Q: What does ML-r2SCAN give for a neutral Cu vacancy in Na2Cu2ThF4 (C2/m) (Cu-rich)?
A: The defect formation energy is 0.20 eV.

Q: What does ML-r2SCAN+rVV10 give for glassy silicon boron zirconium oxide (B/(Si+B+Zr) = 0.07, Zr/(Si+B+Zr) = 0.07) (remark: a learned potential made the glass)?
A: The dens. is 2.36 g/cm³.

Q: What does ML-r2SCAN+D3 give for glassy Ge–Si–Se (43 at.% Ge, 6 at.% Si and 51 at.% Se) (remark: a learned potential made the glass)?
A: The estimated Eg excluding tail states is 1.55 eV.

Q: What does an ML model of the study of adsorption in HSE06 (starting from r2SCAN's structures) give for the (113) Li2CuGa4 surface (P4/mmm)?
A: The DFT-HSE06 adsorption energy of atomic hydrogen is -0.09 eV.